compound & symmetry & case & method & remark & result \\
\hline
A15 W & - & dilute limit of Sn doping & ML-r²SCAN & - & solution energy E_sol (elemental solute reference) 1.64 eV \\
Lu4Zr3O12 & P-1 & - & ML-r²SCAN & - & electronic contribution to the dielectric constant from r2SCAN 4.31 \\
Bi solute in Cu at 500 K & - & - & ML-r²SCAN & - & grain boundary segregation free energy -1.04 eV \\
V₂O₅ (001) on top of RbHoSe₂ (0001) & - & - & ML-r2SCAN+rVV10 & this method failed a lab check & work of separation 0.72 J/m^2 \\
amorphous Ta44Zr33Hf23 oxide & - & - & ML-r2SCAN+rVV10 & a learned potential made the glass & density ρ 7.48 g/cm³ \\
Zn & P6/mmm & dilute limit of Sb doping & ML-r²SCAN & - & solution energy E_sol (elemental solute reference) 0.92 eV \\
Hf4InIr7 & Pnma & - & ML-r²SCAN & - & formation energy -0.86 eV/atom \\
melt-quenched amorphous MgLaOx (Mg:La = 66:34) & - & - & ML-r2SCAN+rVV10 & a learned potential made the glass & modulus of elasticity in tension 98 GPa \\